Surrogate-model predictions

Q: What does ML-HSE06 give for Na substituting for Si and a single C atom replacing Si side by side in beta-Si3N4?
A: The fixed-charge binding energy for C_Si(+1) + Na_Si(0) → C_Si–Na_Si(+1) is 2.14 eV.

Q: What does estimated HSE06 give for an O_i interstitial beside a Be atom occupying a Ti site in anatase TiO2 (I41/amd)?
A: The binding energy (positive if they attract) (Be_Ti(0) + O_i(+2) → Be_Ti–O_i(+2)) is 1.6 eV.

Q: What does ML-estimated HSE06 give for a complex of a Cu interstitial and an O atom at an interstitial site in 4H-SiC?
A: The binding energy (positive if they attract) (Cu_i(+1) + O_i(0) → Cu_i–O_i(+1)) is 0.85 eV.

Task: estimate the surrogate HSE06 result for the nearest-neighbour pair of interstitial H and I substituting for N in wurtzite GaN.
Answer: binding energy for E_F pinned at mid-gap -0.76 eV

Task: estimate the estimated HSE06 result for a single Cl atom replacing O in the first coordination shell of the Mn interstitial in Cu2O (Pn-3m).
Answer: neutral complex dissociation energy 1.13 eV

Task: estimate the surrogate HSE06 result for the Sr_Si-Na_i complex in α-quartz SiO2.
Answer: neutral complex dissociation energy 6.94 eV

Q: What does surrogate HSE06 give for W at a site normally held by Hf and an empty Hf lattice site side by side in ferroelectric orthorhombic HfO2?
A: The pair binding energy at total charge -4 is 0.19 eV.

Q: What does ML-HSE06 give for a vanadium interstitial defect next to a substitutional Te dopant in germanium?
A: The association energy (($\mathrm{Te_{Ge}}$-$\mathrm{vanadium_{i}}$)$^{3+}$ formed from $\mathrm{Te_{Ge}}^{2+}$ + $\mathrm{vanadium_{i}}^{+}$, positive means attraction) is -0.29 eV.

Q: What does ML-HSE06 give for a complex of nitrogen at an oxygen site and interstitial copper in tetragonal rutile SnO2?
A: The binding energy in the neutral charge state is 1.49 eV.

Task: estimate the ML-estimated HSE06 result for substitutional Mo on the Si site adjacent to Ge substituting for Si in hafnon, HfSiO4.
Answer: binding energy (positive if they attract) (Ge_Si(0) + Mo_Si(-1) → Ge_Si–Mo_Si(-1)) 0.05 eV

Task: estimate the estimated HSE06 result for Ga on Ge's site next to interstitial Cu in argutite (GeO2).
Answer: binding energy (positive if they attract) (Ga_Ge(0) + Cu_i(+2) → Ga_Ge–Cu_i(+2)) 1.19 eV

Q: What does ML-predicted HSE06 give for F on O's site next to Zn on Zr's site in Hf0.5Zr0.5O2 in hafnia's polar orthorhombic form, with Hf and Zr in alternate (001) planes?
A: The binding energy with pair and constituents neutral is 4.83 eV.

Task: estimate the ML-HSE06 result for As on N's site next to Ga on N's site in wurtzite AlN.
Answer: binding energy at E_F = the conduction band's bottom 0.35 eV

Task: estimate the ML-HSE06 result for interstitial Cr and the Ga-on-In substitution on neighbouring sites in c-In2O3.
Answer: defect-pair binding energy for Ga_In(0) + Cr_i(+1) → Ga_In–Cr_i(+1) 0.42 eV

Q: What does ML-HSE06 give for Nb at a site normally held by Zr with the Ba_Zr substitutional defect as its nearest neighbour in monoclinic ZrO2?
A: The fixed-charge binding energy (q = -2) is 0.2 eV.

Q: What does ML-predicted HSE06 give for an extra Mn atom between lattice sites and interstitial Li side by side in α-Al2O3?
A: The reaction energy gain for Li_i(-1) + Mn_i(-1) → Li_i–Mn_i(-2) is 0.67 eV.